{"compound": "TiS₂/1L-PbI₂", "method": "ML-r2SCAN+rVV10", "unrelaxed work of separation W_sep [J m⁻²]": 0.20}
{"compound": "TaC(100)/1L-MoSi₂N₄", "method": "ML-r2SCAN+rVV10", "unrelaxed work of separation W_sep [J m⁻²]": 0.48}
{"compound": "Al(110)/1L-BiOBr", "method": "ML-r2SCAN+rVV10", "unrelaxed work of separation W_sep [J m⁻²]": 0.31}
{"compound": "Pt(110)/1L-BiOBr", "method": "ML-r2SCAN+rVV10", "unrelaxed work of separation W_sep [J m⁻²]": 0.72}
{"compound": "Nb₂CS₂/1L-MoSe₂", "method": "ML-r2SCAN+rVV10", "unrelaxed work of separation W_sep [J m⁻²]": 0.37}
{"compound": "MoSi₂(110)/1L-GaTe", "method": "ML-r2SCAN+rVV10", "unrelaxed work of separation W_sep [J m⁻²]": 0.81}
{"compound": "Ag(100)/1L-GaS", "method": "ML-r2SCAN+rVV10", "unrelaxed work of separation W_sep [J m⁻²]": 0.47}
{"compound": "VS₂/1L-MoSSe (S side down)", "method": "ML-r2SCAN+rVV10", "unrelaxed work of separation W_sep [J m⁻²]": 0.34}
{"compound": "Au(111)/1L-PbI₂", "method": "ML-r2SCAN+rVV10", "unrelaxed work of separation W_sep [J m⁻²]": 0.40}
{"compound": "Sc(10-10)/1L-GaTe", "method": "ML-r2SCAN+rVV10", "unrelaxed work of separation W_sep [J m⁻²]": 4.79}
{"compound": "CoSi₂(110)/1L-PdS₂", "method": "ML-r2SCAN+rVV10", "unrelaxed work of separation W_sep [J m⁻²]": 1.70}
{"compound": "monolayer PdS2 on Ni(100)", "method": "ML-r2SCAN+rVV10", "unrelaxed work of separation W_sep [J m⁻²]": 2.70}